{"compound": "Y3AsSe6", "space_group": "Cmc21", "method": "ML-r²SCAN+rVV10", "theoretical density [g/cm³]": 5.11}
{"compound": "Sr4PdPt", "space_group": "P4/mmm, no. 123", "method": "ML-r2SCAN", "theoretical density [g/cm³]": 5.39}